{"formula": "Sb(0001)/TeO2(101) interface", "xc": "ML-r2SCAN+rVV10 with HSE06 band edges", "n-type Schottky barrier height [eV]": 1.7}
{"formula": "Si1−xGex (x = 0.3125)/Si1−xGex (x = 0.34375) interface, pseudomorphic on Si0.625Ge0.375(001)", "xc": "ML-HSE06 + SOC", "remark": "this method failed a lab check", "band offset CBM(second layer) − CBM(first layer) [eV]": 0.0}
{"formula": "glassy Al–As–S (3 at.% Al, 9 at.% As and 88 at.% S)", "xc": "ML-r2SCAN+rVV10", "remark": "a learned potential made the glass", "per-atom formation energy [eV per atom]": 0.0}
{"formula": "Ga(010)–monolayer InSe interface", "xc": "ML-r2SCAN+rVV10", "work per unit area to rigidly separate the interface [J/m²]": 0.4}